ZnNa4P2 (R-3m, rhombohedral), P self-interstitial | ML-DD-RSH-CAM (remark: further charges may be stable) | charge-state transition level (+/0) referenced to the VBM 0.9 eV
Cu2ZnSiSe2S2 (C2), P on Si's site | ML-r2SCAN with HSE06 band edges (remark: further charges may be stable) | charge-state transition level (+/0) referenced to the VBM 1.3 eV
WSr3N4 (Pmn21, orthorhombic), Fe substituting for Sr | ML-r2SCAN with HSE06 band edges (remark: further charges may be stable) | charge-state transition level (+/0) referenced to the VBM 1.5 eV
LiErSe2 (R-3m), Se on Er's site | ML-r2SCAN+rVV10 with HSE06 band edges (remark: further charges may be stable; 4f levels left out) | charge-state transition level (+/0) referenced to the VBM 0.9 eV
Sr2SmHS3 (P4/nmm), H vacancy | ML-DD-RSH-CAM (remark: further charges may be stable; 4f levels left out) | charge-state transition level (+/0) referenced to the VBM 2.7 eV
V2TiCaO8 (I-4m2, tetragonal), vanadium antisite on the Ti site | ML-HSE06 (remark: further charges may be stable) | charge-state transition level (+/0) referenced to the VBM 1.5 eV
Ba2SeTe (R-3m, rhombohedral), Y substituting for Ba | ML-r2SCAN+rVV10 with HSE06 band edges (remark: further charges may be stable) | charge-state transition level (+/0) referenced to the VBM 2.4 eV
Y6WO12 (R-3), interstitial H | ML-HSE06 (remark: further charges may be stable) | charge-state transition level (+/0) referenced to the VBM 3.5 eV
ZnRh2Se4 (Fd-3m), Al on Rh's site | ML-r2SCAN with HSE06 band edges (remark: further charges may be stable) | charge-state transition level (+/0) referenced to the VBM 0.2 eV
Cu2GdLa3O8 (P4mm, tetragonal), missing Cu atom | ML-r2SCAN with HSE06 band edges (remark: further charges may be stable) | charge-state transition level (+/0) referenced to the VBM 0.5 eV
Y2Ba2O5 (C2/m, monoclinic), Mn substituting for Y | ML-r2SCAN with HSE06 band edges (remark: further charges may be stable) | charge-state transition level (+/0) referenced to the VBM 1.7 eV
Zn3MgSe4 (P-43m, cubic), Se self-interstitial | ML-HSE06 (remark: further charges may be stable) | charge-state transition level (+/0) referenced to the VBM 0.4 eV
Mg2BaAs2 (P-3m1, trigonal), C substituting for As | ML-HSE06 (remark: further charges may be stable) | charge-state transition level (+/0) referenced to the VBM 0.1 eV
Sr3Al2Te6As8 (C2/c), Al on As's site | ML-DD-RSH-CAM (remark: further charges may be stable) | charge-state transition level (+/0) referenced to the VBM 0.3 eV
lutetium orthoniobate (LuNbO4) (P2/c, monoclinic), C substituting for O | ML-HSE06 (remark: further charges may be stable) | charge-state transition level (+/0) referenced to the VBM 3.0 eV
Ba4CaSi2N6 (Fddd), Si vacancy | ML-HSE06 (remark: further charges may be stable) | charge-state transition level (+/0) referenced to the VBM 1.6 eV
Al2Li2Se3S (C2, monoclinic), missing Al atom | ML-HSE06 (remark: further charges may be stable) | charge-state transition level (+/0) referenced to the VBM 1.3 eV
Mg2SrS3 (P-3m1, trigonal), Cl substituting for S | ML-r2SCAN with HSE06 band edges (remark: further charges may be stable) | charge-state transition level (+/0) referenced to the VBM 3.5 eV
Ga2ZnGeAs4 (I-42m, tetragonal), Ga antisite on the Zn site | ML-DD-RSH-CAM (remark: further charges may be stable) | charge-state transition level (+/0) referenced to the VBM 1.3 eV
GeS2 (P-3m1), P on S's site | ML-DD-RSH-CAM (remark: further charges may be stable) | charge-state transition level (+/0) referenced to the VBM 1.2 eV
Ga7AlO12 (P-1), Si on Ga's site | ML-r2SCAN with HSE06 band edges (remark: further charges may be stable) | charge-state transition level (+/0) referenced to the VBM 4.4 eV
W2AgTmO8 (P2/c, monoclinic), Tm antisite on the Ag site | ML-HSE06 (remark: further charges may be stable; 4f levels left out) | charge-state transition level (+/0) referenced to the VBM 3.2 eV
Ca6Sb2AsP (P21/c, monoclinic), S substituting for Sb | ML-HSE06 (remark: further charges may be stable) | charge-state transition level (+/0) referenced to the VBM 1.6 eV
AlAuTe2 (Ibam, orthorhombic), Cr substituting for Al | ML-r2SCAN+rVV10 with HSE06 band edges (remark: further charges may be stable) | charge-state transition level (+/0) referenced to the VBM 0.2 eV
K3SbSe3 (P213, cubic), K antisite on the Se site | ML-HSE06 (remark: further charges may be stable) | charge-state transition level (+/0) referenced to the VBM 1.8 eV
La2PbS4 (Fd-3m, cubic), La antisite on the Pb site | ML-r2SCAN with HSE06 band edges (remark: further charges may be stable) | charge-state transition level (+/0) referenced to the VBM 2.6 eV
Mg3As2 (Ia-3), As vacancy | ML-r2SCAN with HSE06 band edges (remark: further charges may be stable) | charge-state transition level (+/0) referenced to the VBM 1.8 eV
Zn2RuH6 (Fm-3m, cubic), missing Zn atom | ML-r2SCAN+rVV10 with HSE06 band edges (remark: further charges may be stable) | charge-state transition level (+/0) referenced to the VBM 1.0 eV
silicon(IV) oxide (SiO2) (Pbca, orthorhombic), Ho substituting for Si | ML-r2SCAN with HSE06 band edges (remark: further charges may be stable; 4f levels left out) | charge-state transition level (+/0) referenced to the VBM 0.9 eV
CdCu2GeSe2S2 (C2, monoclinic), P substituting for Ge | ML-r2SCAN with HSE06 band edges (remark: further charges may be stable) | charge-state transition level (+/0) referenced to the VBM 1.1 eV
Hf3Mg2O8 (C2/m, monoclinic), Ag substituting for Mg | ML-r2SCAN with HSE06 band edges (remark: further charges may be stable) | charge-state transition level (+/0) referenced to the VBM 1.2 eV
Zn2Ag2Ca3As4 (P-3m1, trigonal), La substituting for Ca | ML-r2SCAN with HSE06 band edges (remark: further charges may be stable) | charge-state transition level (+/0) referenced to the VBM 0.4 eV